Surrogate-model predictions for known or invented materials (not first-principles results):

Compound & Space group & Method & Elastic constant (C12) [GPa] \\
\hline
LiZnF$_{3}$ & Cmcm & ML-r2SCAN meta-GGA & 56 \\